Surrogate-model predictions

When the Ni (100)/Ba2ZrS4 (101) interface is calculated with ML-predicted r2SCAN+rVV10 (remark: this method failed a lab check: work of separation), the work of separation is 1.4 J/m². When C2/c Ta6S(10-1) on Pm-3n W(100) is calculated with ML-predicted r2SCAN+rVV10, the work of separation is 4.9 J/m². We ran ML-predicted r2SCAN+rVV10 on the ZnAl2Se4 (001)/SrTiO3 (100) interface and found that its work of separation is 1.5 J/m². We ran ML-predicted r2SCAN+rVV10 on Fd-3m NdMg2(100) on Pm-3m ErMg(100) and found that its work of separation is 2 J/m². We ran ML-predicted r2SCAN+rVV10 on the Ti2AlC (0001)/GdGaO3 (100) interface (remark: this method failed a lab check: work of separation) and found that its work of separation is 3.4 J/m². When the CaO (100)/AgGaSe2 (110) interface is calculated with ML-predicted r2SCAN+rVV10, the work of separation is 0.5 J/m². We ran ML-predicted r2SCAN+rVV10 on the MoP2 (010)/YCuS2 (100) interface (remark: this method failed a lab check: work of separation) and found that its work of separation is 0.5 J/m². We ran ML-predicted r2SCAN+rVV10 on the Ru5Si3 (010)/KHoS2 (0001) interface (remark: this method failed a lab check: work of separation) and found that its work of separation is 0.5 J/m². When the CoPt (100)/IrSi (101) interface is calculated with ML-predicted r2SCAN+rVV10, the work of separation is 3.7 J/m². When the Ti2N (111)–Co (0001) interface is calculated with ML-predicted r2SCAN+rVV10 (remark: this method has passed no lab check, and failed one on pairs that react), the work of separation is 3.6 J/m². We ran ML-predicted r2SCAN+rVV10 on R-3 CaSnO3(10-14) on Fm-3m AgBr(110) and found that its work of separation is 1 J/m². When Fm-3m Al(100) on P213 ZrOS(100) is calculated with ML-predicted r2SCAN+rVV10 (remark: this method failed a lab check: work of separation), the work of separation is 1.7 J/m².